Machine-learning estimates, not calculations

crystal, functional, remark, result
P21/c MoO2(010) on Pm-3m Pd3Sn(111), ML-estimated r2SCAN+rVV10, -, work of separation (WoS) 1.12 J m⁻²
Zr(10-11)/TiRe(110) interface, ML-estimated r2SCAN+rVV10, -, work of separation (WoS) 4.44 J m⁻²
TaNi3(100)/PtSn2(111) interface, ML-estimated r2SCAN+rVV10, -, work of separation (WoS) 2.56 J m⁻²
HoMg(100)/VIr3(100) interface, ML-estimated r2SCAN+rVV10, -, work of separation (WoS) 4.65 J m⁻²
VNi3(112)/PtSi(101) interface, ML-estimated r2SCAN+rVV10, -, work of separation (WoS) 3.87 J m⁻²
hexagonal YSi2(10-11)/hexagonal Si3N4(10-10) interface, ML-estimated r2SCAN+rVV10, this method failed a lab check: work of separation, work of separation (WoS) 2.17 J m⁻²
Pnma Ni2Si(101) on P42/mnm GeO2(100), ML-estimated r2SCAN+rVV10, this method failed a lab check: work of separation, work of separation (WoS) 1.34 J m⁻²
RbNdO2(10-14)/cubic ZnS(110) interface, ML-estimated r2SCAN+rVV10, -, work of separation (WoS) 0.6 J m⁻²
P63/mmc Ti2AlC(0001) on Fd-3m TiW(100) [bcc (100)], ML-estimated r2SCAN+rVV10, -, work of separation (WoS) 3.7 J m⁻²
Pm-3m LaPb3(100) on P6422 TaSi2(10-11), ML-estimated r2SCAN+rVV10, -, work of separation (WoS) 1.92 J m⁻²
Cr(110) on Y-ended YB2(11−21) (aluminium diboride structure), ML-estimated r2SCAN+rVV10, "this method has passed no lab check, and failed one on pairs that react", interfacial cleavage energy 2.36 J m⁻²
Lu(10-11)/Re(0001) interface, ML-estimated r2SCAN+rVV10, -, work of separation (WoS) 3.87 J m⁻²